Crystal & Space group & Method & Elastic tensor component C44 [GPa] \\
\hline
Ga4SiSn2 & I4/mmm & ML-r²SCAN & 24.2 \\